Calculated results with some random noise added

[approximate HSE] α-quartz SiO2 (No. 154), complex of Si-site Zr and Si-site Ga (Zr_{Si}–Ga_{Si}): complex binding energy (positive = bound) for (Ga_{Si}–Zr_{Si})^{0} formed from Ga_{Si}^{0} + Zr_{Si}^{0} = -0.01 eV
[approximate r²SCAN] InGaZnO4 (P2/m), Br migration by the interstitial mechanism, ordered crystalline, charge +1: migration barrier along [0 1 0] = 1.45 eV
[approximate HSE] h-BN (P63/mmc), Be on B's site next to interstitial H: E(0/-2) - E_VBM = 4.36 eV
[approximate HSE] α-Al2O3 (R-3c), Y on Al's site next to interstitial O: complex binding energy (positive = bound) for (Y_{Al}–O_{i})^{+1} formed from Y_{Al}^{0} + O_{i}^{+1} = 0.66 eV
[approximate r²SCAN] WS2 (No. 194), diffusion of interstitial Ar, bulk 2H, q=0 (remark: r2SCAN's barrier changed by -0.38 eV from the smaller supercell to the larger, so it may not be converged in the cell's size): migration energy barrier Em parallel to the (0 0 1) plane = 1.91 eV
[approximate HSE] SiC (No. 216), diffusion of interstitial Ta, 3C, q=+4, unpaired electrons: 1: barrier to long-range migration in three dimensions = 2.36 eV
[approximate HSE] HfSiO4 (No. 141), diffusion of interstitial As, zircon-type, q=+3: barrier to long-range migration in three dimensions = 1.23 eV
[approximate HSE] beta-Ga2O3, complex of Ga-site Sn and Ga-site Hf (Sn_{Ga}–Hf_{Ga}): complex binding energy (positive = bound) for (Hf_{Ga}–Sn_{Ga})^{+2} formed from Hf_{Ga}^{+1} + Sn_{Ga}^{+1} = 0.06 eV
[approximate HSE] cubic Y2O3 (No. 206), complex of Y-site Si and O-site N (Si_{Y}–N_{O}) (remark: N_O–Si_Y(+5) has rearranged away from the named sites; N_O–Si_Y(+5) may not be converged): E(+5/+4) - E_VBM = 0.65 eV
[approximate HSE] ZrHfO4 (No. 7), complex of Hf-site Sr and Zr-site Al (Sr_{Hf}–Al_{Zr}), ordered alloy (remark: the host may rearrange around Al_Zr–Sr_Hf(0)): complex binding energy (positive = bound) for (Al_{Zr}–Sr_{Hf})^{0} formed from Al_{Zr}^{0} + Sr_{Hf}^{0} = 1.67 eV
[approximate HSE] diamond cubic Si (Fd-3m), C on Si's site next to interstitial N: complex binding energy (positive = bound) for EF = Ev + Eg/2 = 0.78 eV
[approximate HSE] wurtzite GaN, complex of a Ga vacancy and Ga-site In (V_{Ga}–In_{Ga}) (remark: In_Ga–v_Ga can rearrange into a lower defect): complex binding energy (positive = bound) for (In_{Ga}–V_{Ga})^{0} formed from In_{Ga}^{0} + V_{Ga}^{0} = -0.01 eV
[approximate r²SCAN] GaP (F-43m), H migration by the interstitial mechanism, zinc-blende, charge -1: barrier to long-range migration in three dimensions = 0.58 eV
[approximate HSE] wurtzite ZnO, complex of O-site F and O-site Cl (F_{O}–Cl_{O}): complex binding energy (positive = bound) for (Cl_{O}–F_{O})^{+2} formed from Cl_{O}^{+1} + F_{O}^{+1} = -0.58 eV
[approximate r²SCAN] TiO2 (No. 141), vacancy-mediated Si diffusion on the Ti sublattice, anatase, q=-4: migration barrier along [1 0 0] = 2.45 eV
[approximate HSE] c-In2O3, complex of In-site Mo and In-site Mg (Mo_{In}–Mg_{In}) (remark: the host may rearrange around Mg_In(+1)): complex binding energy (positive = bound) for Fermi level at the host's own trapped hole's level = 0.34 eV
[approximate HSE] C (No. 227), complex of substitutional S and substitutional N (S_{C}–N_{C}): complex binding energy (positive = bound) for EF = Ev + Eg/2 = 1.97 eV
[approximate HSE] MgO (Fm-3m), Ga on Mg's site next to a vacancy of O: E(+2/+1) - E_VBM = 2.62 eV
[approximate HSE] monoclinic HfO2 (No. 14), complex of Hf-site Mg and Hf-site La (Mg_{Hf}–La_{Hf}) (remark: the host may rearrange around La_Hf–Mg_Hf(-1)): complex binding energy (positive = bound) for (La_{Hf}–Mg_{Hf})^{-1} formed from La_{Hf}^{-1} + Mg_{Hf}^{0} = 1.21 eV
[approximate HSE] baddeleyite (ZrO2), complex of a F interstitial and Zr-site Si (F_{i}–Si_{Zr}) (remark: Si_Zr–F_i can rearrange into a lower defect; F_i can rearrange into a lower defect): complex binding energy (positive = bound) for (Si_{Zr}–F_{i})^{-1} formed from Si_{Zr}^{0} + F_{i}^{-1} = 0.74 eV
[approximate HSE] sinoite (Si2N2O), complex of a N vacancy and Si-site Al (V_{N}–Al_{Si}) (remark: Al_Si–v_N can rearrange into a lower defect): E(0/-1) - E_VBM = 4.12 eV
[approximate r²SCAN] YF3 (No. 62), diffusion of interstitial Ti, orthorhombic, q=+4: migration barrier along [0 1 0] = 1.38 eV
[approximate HSE] diamond-cubic Ge (No. 227), complex of substitutional C and substitutional Bi (C_{Ge}–Bi_{Ge}): complex binding energy (positive = bound) for (Bi_{Ge}–C_{Ge})^{-1} formed from Bi_{Ge}^{+1} + C_{Ge}^{0} + 2 e⁻ = 0.5 eV
[approximate r²SCAN] InP (No. 216), vacancy-mediated As diffusion on the P sublattice, zinc-blende, q=+1: barrier to long-range migration in three dimensions = 2.21 eV
[approximate HSE] zinc-blende SiGe, complex of a Si vacancy and Ge-site B (V_{Si}–B_{Ge}), ordered alloy: complex binding energy (positive = bound) for (B_{Ge}–V_{Si})^{+1} formed from B_{Ge}^{-1} + V_{Si}^{+1} + h⁺ = 0.88 eV
[approximate r²SCAN] SnO2 (P42/mnm), Ti migration by the interstitial mechanism, rutile, charge +4 (remark: The lowest form's or the saddle's largest moves, in the smaller cell and then in HSE06, add up to over 0.8 Å, so HSE06's value is less sure): migration barrier along [0 0 1] = 0.46 eV
[approximate r²SCAN] WSe2 (No. 194), diffusion of interstitial Hf, bulk 2H, q=+2, unpaired electrons: 2 (remark: r2SCAN's barrier changed by -0.15 eV from the smaller supercell to the larger, so it may not be converged in the cell's size): migration energy barrier Em parallel to the (0 0 1) plane = 1.28 eV
[approximate HSE] 2H-AlN, complex of Al-site Ti and Al-site Hf (Ti_{Al}–Hf_{Al}): complex binding energy (positive = bound) for p-type limit, EF = Ev = -0.57 eV
[approximate HSE] hexagonal La2O3, complex of La-site Hf and La-site Ge (Hf_{La}–Ge_{La}): complex binding energy (positive = bound) for EF = Ev + Eg/2 = 0.6 eV
[approximate HSE] cubic Sc2O3, complex of O-site N and O-site F (N_{O}–F_{O}): complex binding energy (positive = bound) for (F_{O}–N_{O})^{0} formed from F_{O}^{+1} + N_{O}^{-1} = 0.09 eV
[approximate r²SCAN] SnO (No. 129), diffusion of interstitial C, tetragonal, q=-2 (remark: In r2SCAN a form with the displaced host atom further from the guest, or the host further rearranged, lies up to 0.8 eV below the lowest compact form): migration energy barrier Em parallel to the (0 0 1) plane = 1.65 eV
[approximate r²SCAN] ZnTe (No. 216), diffusion of interstitial Pd, zinc-blende, q=0: barrier to long-range migration in three dimensions = 0.56 eV